crystal & method & remark & zero-frequency dielectric constant \\
\hline
amorphous Ge20Ag26Se22Te32 & ML-r²SCAN & a learned potential made the glass & 23.3 \\
amorphous In57Ba22W21 oxide & ML-r²SCAN & a learned potential made the glass & 15.2 \\
amorphous Ge76W24 oxide & ML-r²SCAN & a learned potential made the glass & 6.56 \\
non-crystalline (SnO$_{2}$)$_{0.72}$(ZnO)$_{0.19}$(WO$_{3}$)$_{0.09}$ & ML-r²SCAN & a learned potential made the glass & 14.9 \\
non-crystalline Ge$_{30}$As$_{6}$Se$_{64}$ (at.%) & ML-r²SCAN & a learned potential made the glass & 9.0 \\
non-crystalline Si$_{0.96}$Mg$_{0.04}$O$_{0.388}$N$_{1.048}$ & ML-r²SCAN & a learned potential made the glass & 7.6 \\
non-crystalline (SnO$_{2}$)$_{0.589}$(In$_{2}$O$_{3}$)$_{0.227}$(MgO)$_{0.184}$ & ML-r²SCAN & a learned potential made the glass & 14.8 \\
non-crystalline As$_{17}$Se$_{75}$S$_{8}$ (at.%) & ML-r²SCAN & a learned potential made the glass & 9.0 \\
non-crystalline (In$_{2}$O$_{3}$)$_{0.709}$(SnO$_{2}$)$_{0.188}$(ZrO$_{2}$)$_{0.103}$ & ML-r²SCAN & a learned potential made the glass & 16.6 \\
non-crystalline (In$_{2}$O$_{3}$)$_{0.504}$(WO$_{3}$)$_{0.316}$(ZrO$_{2}$)$_{0.105}$(GeO$_{2}$)$_{0.075}$ & ML-r²SCAN & a learned potential made the glass & 16.4 \\
amorphous Co73Zr14Ga13 oxide & ML-r²SCAN & a learned potential made the glass & 14.9 \\
amorphous Zr84Mg16 oxide & ML-r²SCAN & a learned potential made the glass & 22.6 \\
non-crystalline (SiO$_{2}$)$_{0.32}$(WO$_{3}$)$_{0.25}$(SnO$_{2}$)$_{0.22}$(ZnO)$_{0.21}$ & ML-r²SCAN & a learned potential made the glass & 8.8 \\
amorphous Hf64Pb23Al13 oxide & ML-r²SCAN & a learned potential made the glass & 19.0 \\
amorphous Si65Zr35 oxynitride with 83% N & ML-r²SCAN & a learned potential made the glass & 14.8 \\
non-crystalline Si$_{14}$As$_{15}$Se$_{71}$ (at.%) & ML-r²SCAN & a learned potential made the glass & 7.7 \\
non-crystalline ZnO–In$_{2}$O$_{3}$–SnO$_{2}$ (73.9 mol% ZnO, 13.6 mol% In$_{2}$O$_{3}$, 12.5 mol% SnO$_{2}$) & ML-r²SCAN & a learned potential made the glass & 14.2 \\
non-crystalline (Y$_{2}$O$_{3}$)$_{0.399}$(ZrO$_{2}$)$_{0.322}$(TiO$_{2}$)$_{0.28}$ & ML-r²SCAN & a learned potential made the glass & 21.4 \\
non-crystalline (Ta$_{2}$O$_{5}$)$_{0.761}$(SiO$_{2}$)$_{0.165}$(Nb$_{2}$O$_{5}$)$_{0.073}$ & ML-r²SCAN & a learned potential made the glass & 17.2 \\
amorphous In30S65Se5 & ML-r²SCAN & a learned potential made the glass & 14.5 \\
non-crystalline (SiO$_{2}$)$_{0.521}$(HfO$_{2}$)$_{0.26}$(WO$_{3}$)$_{0.177}$(La$_{2}$O$_{3}$)$_{0.042}$ & ML-r²SCAN & a learned potential made the glass & 8.2 \\
non-crystalline (Al$_{2}$O$_{3}$)$_{0.351}$(HfO$_{2}$)$_{0.365}$(ZrO$_{2}$)$_{0.243}$(SiO$_{2}$)$_{0.041}$ & ML-r²SCAN & a learned potential made the glass & 13.9 \\
amorphous Si76Ba13Al11 oxynitride with 45% N & ML-r²SCAN & a learned potential made the glass & 8.1 \\
non-crystalline Sb$_{13}$Te$_{77}$S$_{10}$ (at.%) & ML-r²SCAN & a learned potential made the glass & 39.0 \\
non-crystalline Y$_{0.41}$Si$_{0.38}$Zr$_{0.21}$O$_{0.718}$N$_{0.718}$ & ML-r²SCAN & a learned potential made the glass & 17.6 \\
non-crystalline (TiO$_{2}$)$_{0.674}$(Y$_{2}$O$_{3}$)$_{0.124}$(MgO)$_{0.202}$ & ML-r²SCAN & a learned potential made the glass & 23.6 \\
Hf23Ba20.4O36.8N19.8 glass & ML-r²SCAN & a learned potential made the glass & 16.7 \\
amorphous Nb76Si24 oxide & ML-r²SCAN & a learned potential made the glass & 15.9 \\
a-Nb$_{73}$Ge$_{15}$As$_{12}$ (at.%) & ML-r²SCAN & a learned potential made the glass & 18.5 \\
non-crystalline (ZrO$_{2}$)$_{0.405}$(Y$_{2}$O$_{3}$)$_{0.182}$(La$_{2}$O$_{3}$)$_{0.169}$(SrO)$_{0.243}$ & ML-r²SCAN & a learned potential made the glass & 20.7 \\
non-crystalline (ZrO$_{2}$)$_{0.754}$(La$_{2}$O$_{3}$)$_{0.143}$(HfO$_{2}$)$_{0.103}$ & ML-r²SCAN & a learned potential made the glass & 24.0 \\
non-crystalline (ZrO$_{2}$)$_{0.876}$(Al$_{2}$O$_{3}$)$_{0.081}$(HfO$_{2}$)$_{0.043}$ & ML-r²SCAN & a learned potential made the glass & 21.7 \\